Surrogate-model predictions for real and hypothetical materials.

1. film of tetragonal germanium dioxide (101) on cubic Mg₃NF₃(100): ML-r²SCAN+rVV10 with HSE06 band edges ΔE_v (film relative to the substrate) -0.48 eV